Ge₂AuO₆ (space group C2/c) / ML-r²SCAN+U / average electron effective mass: 5.1 mₑ
BePd on Si(001), with segregated P / ML-r2SCAN meta-GGA / areal energy density of the interface: 0.70 J m⁻²
C₅H₁₀N₇CuO₂ (101) surface (space group P1̄), from the bulk band edges / ML-r²SCAN+rVV10 / ionization potential (IP): 5.33 eV
Sc₃SnIn (space group Cmcm), diffusion of interstitial Sc, path: the easiest / ML-r²SCAN on a learned potential's paths / migration energy: 0.43 eV
InPO₄ (011) surface (space group Cmcm) / ML-r²SCAN+rVV10 / ionization potential (IP): 8.01 eV
Cs2AgPS4 (space group Fddd) / an ML model of an optimally tuned hybrid with spin-orbit coupling / estimated energy band gap: 4.54 eV
P4/nmm PbClF(001) on R-3m BaGeF6(10-10) / ML-r²SCAN+rVV10 with HSE06 band edges / barrier height for holes going from the film to the substrate: 2.82 eV
LuSiO2N (space group Pm) / ML-r2SCAN meta-GGA / mh*: 2.09 mₑ